Surrogate-model predictions for possibly hypothetical materials

We ran ML-HSE06 with spin–orbit coupling on the junction between InGaAs (In content 43.75%) and germanium (substrate: In$_{0.25}$Al$_{0.75}$As(001)) (remark: this method failed a lab check) and found that its valence band discontinuity ΔE$_{v}$ (positive if higher in In$_{0.4375}$Ga$_{0.5625}$As) is -0.5 eV.

When the junction between gallium antimonide and Al$_{0.625}$Ga$_{0.375}$As$_{0.75}$P$_{0.25}$ (substrate: InP(001)) is calculated with ML-HSE06 with spin–orbit coupling (remark: this method failed a lab check), the valence band discontinuity ΔE$_{v}$ (positive if higher in GaSb) is 1.1 eV.

When GaAs0.125Sb0.875/In0.25Al0.75As0.875P0.125 on In0.9375Al0.0625As(110) is calculated with ML-HSE06 with spin–orbit coupling (remark: this method failed a lab check), the valence band discontinuity ΔE$_{v}$ (positive if higher in GaAs$_{0.125}$Sb$_{0.875}$) is 0.8 eV.

We ran ML-HSE06 with spin–orbit coupling on the junction between In$_{0.3125}$Al$_{0.3125}$Ga$_{0.375}$As$_{0.5}$Sb$_{0.5}$ and In$_{0.375}$Al$_{0.5}$Ga$_{0.125}$As (substrate: InP(001)) (remark: this method failed a lab check) and found that its valence band discontinuity ΔE$_{v}$ (positive if higher in In$_{0.3125}$Al$_{0.3125}$Ga$_{0.375}$As$_{0.5}$Sb$_{0.5}$) is 0.6 eV.

When Si0.8125Ge0.1875/Al0.5Ga0.5As0.5625P0.4375 on GaAs(110) is calculated with ML-HSE06 with spin–orbit coupling (remark: this method failed a lab check), the valence band discontinuity ΔE$_{v}$ (positive if higher in Si$_{0.8125}$Ge$_{0.1875}$) is 0.5 eV.

We ran ML-HSE06 with spin–orbit coupling on InAs0.875P0.125/In0.375Al0.625As0.5625P0.4375 on InAs(001) (remark: this method failed a lab check) and found that its valence band discontinuity ΔE$_{v}$ (positive if higher in InAs$_{0.875}$P$_{0.125}$) is 0.1 eV.

We ran ML-HSE06 with spin–orbit coupling on the junction between AlAsSb (Sb content 87.5%) and HgCdS (Hg content 6.25%) (substrate: InP(001)) (remark: this method failed a lab check) and found that its valence band discontinuity ΔE$_{v}$ (positive if higher in AlAs$_{0.125}$Sb$_{0.875}$) is 1.7 eV.

We ran ML-HSE06 with spin–orbit coupling on the junction between gallium arsenide and SiGe (Ge content 75%) (substrate: Si$_{0.5}$Ge$_{0.5}$(001)) (remark: this method failed a lab check) and found that its valence band discontinuity ΔE$_{v}$ (positive if higher in GaAs) is -0.3 eV.

We ran ML-HSE06 with spin–orbit coupling on the junction between Al$_{0.75}$Ga$_{0.25}$As$_{0.5}$P$_{0.5}$ and AlGaAs (Al content 87.5%) (substrate: Al$_{0.875}$Ga$_{0.125}$As(001)) (remark: this method failed a lab check) and found that its valence band discontinuity ΔE$_{v}$ (positive if higher in Al$_{0.75}$Ga$_{0.25}$As$_{0.5}$P$_{0.5}$) is -0.1 eV.

We ran ML-HSE06 with spin–orbit coupling on the junction between InGaAs (In content 12.5%) and In$_{0.125}$Al$_{0.1875}$Ga$_{0.6875}$As (substrate: GaAs(001)) (remark: this method failed a lab check) and found that its valence band discontinuity ΔE$_{v}$ (positive if higher in In$_{0.125}$Ga$_{0.875}$As) is 0.1 eV.

When In0.25Ga0.75As0.3125Sb0.6875/In0.3125Al0.6875As0.875P0.125 on InP(001) is calculated with ML-HSE06 with spin–orbit coupling (remark: this method failed a lab check), the valence band discontinuity ΔE$_{v}$ (positive if higher in In$_{0.25}$Ga$_{0.75}$As$_{0.3125}$Sb$_{0.6875}$) is 1.0 eV.

We ran ML-HSE06 with spin–orbit coupling on the junction between cadmium selenide and aluminum antimonide (substrate: CdS(001)) (remark: this method failed a lab check) and found that its valence band discontinuity ΔE$_{v}$ (positive if higher in CdSe) is -1.3 eV.

When the junction between In$_{0.25}$Al$_{0.6875}$Ga$_{0.0625}$N and aluminum nitride (substrate: GaN(10−10)) is calculated with ML-HSE06 with spin–orbit coupling (remark: this method failed a lab check), the valence band discontinuity ΔE$_{v}$ (positive if higher in In$_{0.25}$Al$_{0.6875}$Ga$_{0.0625}$N) is 0.4 eV.

We ran ML-HSE06 with spin–orbit coupling on ZnS0.625Te0.375/Al0.5Ga0.5As on GaAs(110) (remark: this method failed a lab check) and found that its valence band discontinuity ΔE$_{v}$ (positive if higher in ZnS$_{0.625}$Te$_{0.375}$) is -0.3 eV.

When the junction between GaAsSb (Sb content 31.25%) and InAlAs (In content 31.25%) (substrate: In$_{0.625}$Ga$_{0.375}$As(001)) is calculated with ML-HSE06 with spin–orbit coupling (remark: this method failed a lab check), the valence band discontinuity ΔE$_{v}$ (positive if higher in GaAs$_{0.6875}$Sb$_{0.3125}$) is 0.6 eV.

We ran ML-HSE06 with spin–orbit coupling on Al0.625Ga0.375As0.375P0.625/GaP on GaAs(110) (remark: this method failed a lab check) and found that its valence band discontinuity ΔE$_{v}$ (positive if higher in Al$_{0.625}$Ga$_{0.375}$As$_{0.375}$P$_{0.625}$) is -0.2 eV.